LaCu2InO5 (Pnma), (001) surface, from the bulk band edges; ML-r2SCAN meta-GGA; ionization potential 4.87 eV
YTa₆Zn₂Ru₂C₆ (P4/mmm); ML-r2SCAN meta-GGA; plasma frequency 3.39 eV
a-Hf₀.₉Ga₀.₁O₁.₉₅–WS₂ monolayer interface; ML-r2SCAN with hybrid band edges (remark: a learned potential made the glass; this method failed a lab check); electron barrier 1.79 eV
Os (101̄0)–PbI₂ monolayer interface; ML-r2SCAN+rVV10; unrelaxed work of separation 0.85 J/m²
crystalline ScTaN2 on amorphous HfO2 with 2 O/nm² between them; ML-r2SCAN meta-GGA (remark: a learned potential made the glass); unrelaxed work of separation 4.06 J/m²
PtTe–WSe₂ monolayer interface; ML-r2SCAN+rVV10 with HSE06 band edges (remark: this method failed a lab check); electron barrier 1.25 eV
cubic Ba₃SnO (111)/cubic BAs (111)B contact, lattice match 2; ML-r2SCAN+rVV10 with HSE06 band edges (remark: this method failed a lab check); electron barrier 1.42 eV
amorphous Si60Al20Y18Sr2 oxide; ML-r2SCAN meta-GGA (remark: a learned potential made the glass); formation energy -3.12 eV/atom
Cu₂Be₃B (P4/mmm), (102) face; ML-DFT (PBEsol); work function 4.82 eV
Fr₄Ca₃La₆S₁₆ (P6₃mc); ML-r2SCAN+rVV10; predicted band gap 0.88 eV
Cu3Au(111) on Sr-ended SrHfO3(010) (orthorhombic perovskite structure); ML-r2SCAN+rVV10 (remark: this method failed a lab check); work of separation 0.93 J/m²
La3FeO6 (Cmc21), at 300 K; ML-r2SCAN+U; isotopically pure lattice thermal conductivity 3.23 W/(m K)
Tm₂OsB₆ (Pbam), (101) face; ML-r2SCAN meta-GGA; work function 3.65 eV
ZrSiTe–Sb₂Te₃ monolayer interface; ML-r2SCAN+rVV10; unrelaxed work of separation 0.28 J/m²
Ti₂CrSi₈O₂₁ (P2₁); ML-r2SCAN+U; predicted band gap 1.12 eV
a-Ge₁₁Te₄₇Se₄₂ (at.%); ML-HSE06 hybrid DFT (remark: a learned potential made the glass); predicted gap without tail states 1.58 eV